A fitted model's guesses for materials that may not exist (not calculations):

[ML-r2SCAN meta-GGA] GdThZn17 (R-3m): vibrational Helmholtz free energy at 100 K = 19.5 meV atom⁻¹
[ML-r2SCAN meta-GGA] BeFe3Ge12Te4 (I4mm): vibrational Helmholtz free energy at 200 K = 10.3 meV atom⁻¹